Machine-learning estimates, not calculations

sodium bifluoride (011̄2) [R3̄m] covered by Cr₃C (001) [Pnma] / estimated r2SCAN+rVV10 (remark: this method failed a lab check: work of separation) / work of separation per unit area: 0.96 J/m²
scandium monosilicide (010) [Cmcm] covered by Zr₃Te (101) [I4̄] / estimated r2SCAN+rVV10 / work of separation per unit area: 2.04 J/m²
BaCu₂O₂ (001) [I4₁/amd] covered by Zr₅Ge₃ (0001) [P6₃/mcm] / estimated r2SCAN+rVV10 (remark: this method failed a lab check: work of separation) / work of separation per unit area: 2.64 J/m²
rhodium(III) oxide (001) [Pbcn] covered by Cs₂P₃ (100) [Fmmm] / estimated r2SCAN+rVV10 / work of separation per unit area: 1.07 J/m²
TiTc (100) [Pm3̄m] covered by Cu₃Al (100) [Pmmn] / estimated r2SCAN+rVV10 / work of separation per unit area: 3.58 J/m²
lithium peroxide (101̄2) [P6₃/mmc] covered by palladium diantimonide (100) [Pa3̄] / estimated r2SCAN+rVV10 (remark: this method failed a lab check: work of separation) / work of separation per unit area: 1.07 J/m²
Fm-3m LaTe(100) on Cmcm YGe(111) / estimated r2SCAN+rVV10 / work of separation per unit area: 1.31 J/m²
Ba₂ZnN₂ (001) [I4/mmm] covered by vanadium diboride (101̄2) [P6/mmm] / estimated r2SCAN+rVV10 (remark: this method failed a lab check: work of separation) / work of separation per unit area: 1.78 J/m²
HoHg (111) [Pm3̄m] covered by titanium carbide (100) [Fm3̄m] / estimated r2SCAN+rVV10 / work of separation per unit area: 2.2 J/m²
CdZnTe₂ (100) [P4̄m2] [zincblende (110)] covered by LiTl (100) [Pm3̄m] / estimated r2SCAN+rVV10 (remark: this method failed a lab check: work of separation) / work of separation per unit area: 0.86 J/m²
zinc metavanadate (001) [C2/m] covered by gallium fluoride (011̄2) [R3̄c] / estimated r2SCAN+rVV10 / work of separation per unit area: 0.8 J/m²
CZTS (100) [I4̄] covered by copper aluminum oxide (101̄0) [P6₃/mmc] / estimated r2SCAN+rVV10 / work of separation per unit area: 0.82 J/m²